Surrogate-model predictions

compound	space group	case	method	remark	result
alpha-quartz SiO2	P3221	Ge on Si's site next to interstitial Cu	ML-estimated hybrid DFT (HSE06)	-	association energy for Ge_Si[0] + Cu_i[+] → (Ge_Si–Cu_i)[+] (positive means attraction) 0.1 eV
orthorhombic YF3	-	migration of the Ta interstitial, q = +3	estimated DFT (r2SCAN)	-	migration barrier 1.98 eV
wurtzite BeO	P6_3mc	K_i-Mo_Be pair	surrogate hybrid DFT (HSE06)	-	association energy for Mo_Be[0] + K_i[+] → (Mo_Be–K_i)[+] (positive means attraction) 0.38 eV
2H-WSe2	P63/mmc	N on Se's site next to Sn on W's site	ML-predicted hybrid DFT (HSE06)	-	association energy for neutral pair from neutral constituents (positive means attraction) 0.13 eV
anatase TiO2	I41/amd	interstitial Cu next to interstitial vanadium (V, which isn't a vacancy)	ML-estimated hybrid DFT (HSE06)	shallow levels aren't counted	charge-state transition level (5+/6+) referenced to the VBM 0.39 eV
zircon-type ZrSiO4	-	migration of the Ta interstitial, q = +2	estimated DFT (r2SCAN)	-	migration barrier 0.49 eV
bixbyite Y2O3	-	vacancy-mediated S diffusion on the O sublattice, q = 0	estimated DFT (r2SCAN)	-	migration barrier 2.86 eV
sapphire (Al2O3)	-	Cu_i-Ge_Al pair	ML-hybrid DFT (HSE06)	shallow levels aren't counted	charge-state transition level (2+/3+) referenced to the VBM 2.16 eV
diamond-cubic Ge	-	complex of an interstitial vanadium atom and substitutional N	ML-hybrid DFT (HSE06)	shallow levels aren't counted	charge-state transition level (0/+) under the CBM 0.5 eV
zinc-blende ZnS	F-43m	F on S's site next to interstitial vanadium (V, which isn't a vacancy)	surrogate hybrid DFT (HSE06)	-	association energy for F_S[+] + vanadium_i[+] → (F_S–vanadium_i)[2+] (positive means attraction) 0.03 eV
monoclinic HfO2	-	Ca_Hf-Ca_Hf pair	ML-estimated hybrid DFT (HSE06)	-	association energy for Ca_Hf[2-] + Ca_Hf[0] → (Ca_Hf–Ca_Hf)[2-] (positive means attraction) 0.86 eV
orthorhombic N2 O1 Si2	Cmc2_1	Ti_Si-F_O pair	ML-predicted hybrid DFT (HSE06)	-	association energy for EF at the VBM (positive means attraction) 0.6 eV